Neural-network predictions for possibly hypothetical materials

ML-r²SCAN run on Ni7GeSi2 (I4/mmm) finished: solar absorptance at zero transmittance = 36.5 %
ML-r²SCAN run on ScRhAlZn (F-43m) finished: solar absorptance at zero transmittance = 44.8 %
ML-r²SCAN run on Th2Pd6Be (Fm-3m) finished: solar absorptance at zero transmittance = 47.6 %
ML-r²SCAN run on Ca2Pd3Sb2 (C2/m) finished: solar absorptance at zero transmittance = 47.9 %